ML-r2SCAN shifted to the HSE06 gap predicts that AlV3Ga2O12 (space group #111) has an index of refraction at 589 nm for light polarized perpendicular to the c-axis of 2.01.

ML-r2SCAN+rVV10 shifted to the HSE06 gap gives KGaTe2 (space group I-42d) an index of refraction at 589 nm for light polarized perpendicular to the c-axis of 2.89.

ML-r2SCAN shifted to the HSE06 gap predicts that Li4AcGd3Sb4H4 (space group #164) has an index of refraction at 589 nm for light polarized perpendicular to the c-axis of 4.11.

ML-r2SCAN shifted to the HSE06 gap + spin-orbit coupling predicts that Ca2H2Se (space group #164) has an index of refraction at 589 nm for light polarized perpendicular to the c-axis of 2.35.

ML-r2SCAN+rVV10 shifted to the HSE06 gap predicts that Cs2RbPrSe9 (space group #125) has an index of refraction at 589 nm for light polarized perpendicular to the c-axis of 2.84.

ML-r2SCAN+rVV10 shifted to the HSE06 gap predicts that K5AgO2Te (space group P4/mmm) has an index of refraction at 589 nm for light polarized perpendicular to the c-axis of 1.85.

ML-r2SCAN+rVV10 shifted to the HSE06 gap gives AgBiSe2 (space group R-3m) an index of refraction at 589 nm for light polarized perpendicular to the c-axis of 6.18.

ML-r2SCAN shifted to the HSE06 gap gives SiMn2O6 (space group #162) an index of refraction at 589 nm for light polarized perpendicular to the c-axis of 2.73.